Y6P2NS3 (space group C2/m), (100) surface by ML-DFT-r2SCAN => ΔE_C* (r2SCAN) 3.14 eV
CdGa2VO6 (space group C2/c), (100) surface, from the bulk band edges by ML-DFT-HSE06 => VBM depth below vacuum 6.79 eV